ML-r²SCAN predicts that V<sub>3</sub>Pd on a SiGe(110) substrate has an interface energy of 0.3 J/m^2.